Approximate values: calculated results with some random noise added.

Density functional theory with approximate r2SCAN meta-GGA puts the segregation energy E_seg from the InP interior for interstitial F at the In0.5Ga0.5As/InP(001) interface (0.72 × 10¹⁴ atoms per square centimeter) at -0.15 eV.
Note that the approximate r2SCAN meta-GGA ΔE_seg (bulk Si → interface) for the O interstitial at the interface between Si0.5Ge0.5 and the Si(110) substrate (1.19 × 10¹⁴ atoms per square centimeter) (remark: the alloy is an ordered stand-in) is about -0.14 eV.
The approximate r2SCAN meta-GGA segregation energy E_seg from the Al0.5Ga0.5As interior for the Ge-for-Al or Ge-for-Ga substitution at the heterointerface of Al0.5Ga0.5As on (001)-oriented GaAs (1.56 × 10¹⁴ atoms per square centimeter) is about 0.0 eV.
The segregation energy E_seg from the In0.5Ga0.5P interior obtained with approximate HSE06 hybrid DFT for the B-for-Ga or B-for-In substitution at the heterointerface of In0.5Ga0.5P on (001)-oriented GaAs (1.56 × 10¹⁴ atoms per square centimeter) is about -0.07 eV.
We report the approximate HSE06 hybrid DFT segregation energy E_seg from the In0.5Ga0.5P interior for substitutional Fe on the Al, Ga or In site at the In0.5Al0.5P/In0.5Ga0.5P(001) heterointerface (1.55 × 10¹⁴ atoms per square centimeter) as 0.0 eV.
Density functional theory with approximate r2SCAN meta-GGA puts the segregation energy E_seg from the In0.5Ga0.5As interior for Sc in place of Al, Ga or In at the interface of In0.5Al0.5As on In0.5Ga0.5As(001) (0.72×10¹⁴ per cm²) at -0.01 eV.
With the approximate r2SCAN meta-GGA functional, the segregation energy E_seg from the In0.5Ga0.5P interior for substitutional B on the Al, Ga or In site at the In0.5Al0.5P/In0.5Ga0.5P(001) heterointerface (0.78 × 10¹⁴ atoms per square centimeter) works out to -0.09 eV.
Approximate r2SCAN meta-GGA | Li as an interstitial at the interface of GaP on Si(001) (0.84×10¹⁴ per cm²) | ΔE_seg (bulk Si → interface) | about 0.0 eV
For the segregation energy E_seg from the In0.5Al0.5As interior of the B-for-Al or B-for-In substitution at the heterointerface of In0.5Al0.5As on (001)-oriented InP (1.43 × 10¹⁴ atoms per square centimeter), approximate HSE06 hybrid DFT yields -0.17 eV.
Turning to substitutional Tl on Ge or Si sites at the Si/Si0.75Ge0.25(001) heterointerface (1.66 × 10¹⁴ atoms per square centimeter) (remark: the alloy is an ordered stand-in), the approximate r2SCAN meta-GGA segregation energy E_seg from the Si0.75Ge0.25 interior amounts to -0.1 eV.
The approximate HSE06 hybrid DFT functional places the segregation energy E_seg from the In0.5Al0.5As interior for substitutional Mn on the Al, Ga or In site at the In0.5Al0.5As/In0.5Ga0.5As(001) heterointerface (1.44 × 10¹⁴ atoms per square centimeter) at -0.1 eV.
[approximate r2SCAN meta-GGA] The ΔE_seg (bulk Si → interface) for the Ge/Si(001) heterojunction with Na incorporated interstitially at the interface (1.69 × 10¹⁴ atoms per square centimeter) is -0.23 eV.
The approximate r2SCAN meta-GGA data give the ΔE_seg (bulk Si → interface) for Bi in place of Ge or Si at the interface of Si0.75Ge0.25 on Si(110) (0.6×10¹⁴ per cm²) (remark: the alloy is an ordered stand-in) as -0.01 eV.
For reference, the approximate HSE06 hybrid DFT ΔE_seg (bulk Si → interface) for Sb_Si at the GaP/Si(001) heterointerface (1.69 × 10¹⁴ atoms per square centimeter) is 0.08 eV.
